Predictions of a model fitted to DFT for materials that may not exist:

(103) Ir<sub>5</sub>DyP<sub>2</sub> surface (space group Immm, #71); ML-RPBE; OOH adsorption energy using the revised PBE functional of Hammer, Hansen and Nørskov 2.81 eV
cubic ScRh<sub>3</sub> (100)/HfO<sub>2</sub> (100) (Pca2<sub>1</sub>); ML-r2SCAN+rVV10 (remark: this method failed a lab check); ideal work of separation (W<sub>sep</sub>) 2.36 J/m2
CdPb<sub>3</sub>Se<sub>4</sub> (space group R-3m, #166); ML-DFT-r2SCAN; shear modulus μ 25.6 GPa
I4/mmm In(001) on Pmmn Cu3Sn(100); ML-r2SCAN+rVV10 (remark: this method failed a lab check); ideal work of separation (W<sub>sep</sub>) 1.42 J/m2
Ni<sub>25</sub>Ga<sub>7</sub>Nb<sub>2</sub>Sc<sub>2</sub> (space group Fm-3m, #225); ML-DFT-r2SCAN; plasma energy 2.15 eV
CaH<sub>2</sub> (space group P-62m, #189); ML-DFT-r2SCAN; shear modulus μ 38.3 GPa
(11-20) AlInO<sub>3</sub> surface (space group R3c, #161), from the bulk band edges; ML-DFT-HSE06; ionisation energy 8.52 eV
Ga7AlSb8 (space group F-43m), Mn on Al's site; ML-DFT-HSE06 (remark: further charges may be stable); (0/-) thermodynamic transition level above the valence band edge 0.04 eV
Ag(111) on Li2O(110) (antifluorite structure); ML-r2SCAN+rVV10 with HSE06 band edges; E<sub>c</sub> − E<sub>F</sub> at the interface 3.91 eV
Ca3RhO6 (space group P21), at 300 K; ML-r2SCAN+U; k<sub>L</sub> (no isotope scattering) 3.5 W/m-K
PbZn2F6 (space group P4/mmm); ML-DFT-r2SCAN; shear modulus μ 29.6 GPa
La<sub>2</sub>GeI<sub>2</sub> (2L); ML-r2SCAN+rVV10 (remark: this method failed a lab check); work of adhesion (W<sub>ad</sub>) 0.197 J/m2
Mn<sub>4</sub>Pt (space group Ccce, #68), neutral vacancy on the Mn sublattice, Mn-rich; ML-DFT-r2SCAN; ΔE<sub>f</sub> 1.41 eV
Co<sub>2</sub>RaS<sub>4</sub> (space group Cm, #8); ML-DFT-HSE06; estimated VBM–CBM gap 1.32 eV
CoSbO<sub>3</sub> (space group R3c, #161); ML-r2SCAN+U; estimated VBM–CBM gap 2.48 eV
In<sub>0.5</sub>Ga<sub>0.5</sub>P–In<sub>0.375</sub>Al<sub>0.625</sub>P heterointerface grown on In<sub>0.25</sub>Al<sub>0.75</sub>As(001); ML-HSE06+SOC (remark: this method failed a lab check); valence-band offset (In<sub>0.5</sub>Ga<sub>0.5</sub>P minus In<sub>0.375</sub>Al<sub>0.625</sub>P) 0.28 eV
ZrTaTe (2L); ML-r2SCAN+rVV10 (remark: this method failed a lab check); work of adhesion (W<sub>ad</sub>) 0.425 J/m2
(01-18) V<sub>2</sub>NbGe<sub>2</sub> surface (space group R-3m, #166); an ML model of the study of adsorption in HSE06+D4 (starting from r2SCAN's structures); E<sub>ads</sub> of H<sub>2</sub>O (HSE06+D4) -1.07 eV
Rh (111)/corundum-structured Ga<sub>2</sub>O<sub>3</sub> (0001) interface; ML-r2SCAN+rVV10 with HSE06 band edges; E<sub>c</sub> − E<sub>F</sub> at the interface 2.14 eV
Zr (space group P6<sub>3</sub>/mmc, #194), isolated Al impurity; ML-DFT-r2SCAN; heat of solution ΔH<sub>sol</sub> from the pure element -0.83 eV
TlSr gate on amorphous HfO<sub>2</sub>, interfacial oxygen 7 nm⁻²; ML-DFT-r2SCAN (remark: a learned potential made the glass; this method failed a lab check); gate electrode EWF 3.90 eV
bilayer Hf3Te2; ML-r2SCAN+rVV10 (remark: this method failed a lab check); work of adhesion (W<sub>ad</sub>) 0.459 J/m2
InMnCuO<sub>3</sub> (space group R3m, #160); ML-r2SCAN+U (remark: without LO-TO splitting); highest-frequency Γ mode without LO–TO splitting 650 cm-1
ErAu contact to Si (100), with segregated Se; ML-r2SCAN with HSE06 band edges (remark: this method failed a lab check; 4f levels left out); E<sub>c</sub> − E<sub>F</sub> at the interface 0.17 eV
Li2CaAlCdP3 (space group P-4m2), (110) surface; ML-RPBE; RPBE ΔE<sub>ads</sub>(*H) 0.39 eV
SrCu2Si2 (space group I4/mmm), (110) surface; ML-DFT-r2SCAN; work function Φ 3.52 eV
AgScF4 (space group P21/c); ML-DFT-r2SCAN; estimated VBM–CBM gap 2.94 eV
ordered Zr<sub>0.5</sub>Ti<sub>0.5</sub>Nb<sub>7</sub> (space group Cmmm, #65); ML-DFT-r2SCAN; plasma energy 5.94 eV
(100) NaCl-type PdC surface; an ML model of the study of adsorption in HSE06 (starting from r2SCAN's structures); adsorption energy E<sub>ads</sub> of H at the HSE06 level -0.48 eV
BaZrO<sub>3</sub>–BaZr<sub>0.25</sub>Ti<sub>0.75</sub>O<sub>3</sub> heterointerface grown on Sr<sub>0.5</sub>Pb<sub>0.5</sub>HfO<sub>3</sub>(001); an ML model of a dielectric-dependent hybrid+SOC (remark: this method failed a lab check); valence-band offset (BaZrO<sub>3</sub> minus BaZr<sub>0.25</sub>Ti<sub>0.75</sub>O<sub>3</sub>) -0.54 eV
R-3m RbTmS2(0001) on I-42m Cu2CdSnS4(001); ML-r2SCAN+rVV10 (remark: this method failed a lab check); ideal work of separation (W<sub>sep</sub>) 0.39 J/m2
cubic Ir<sub>2</sub>P (110)/tetragonal SnO<sub>2</sub> (100); ML-r2SCAN+rVV10 (remark: this method failed a lab check); ideal work of separation (W<sub>sep</sub>) 1.54 J/m2